Machine-learning estimates, not calculations

TiAl(101) in contact with ScN(001) was studied in estimated r2SCAN+rVV10 (remark: this method failed its lab check), where its work of separation W_sep equals 1.44 J m-2.
Ta5N6(0001)/B6O(0001) was studied in estimated r2SCAN+rVV10 (remark: this method failed a lab check: work of separation), where its work of separation W_sep equals 3.05 J m-2.
Within estimated r2SCAN+rVV10, Ru(10-10)/Au(111) is found to have a work of separation W_sep of 3.34 J m-2.
NbGa3(001)/LaPt2(110) was studied in estimated r2SCAN+rVV10, where its work of separation W_sep equals 2.77 J m-2.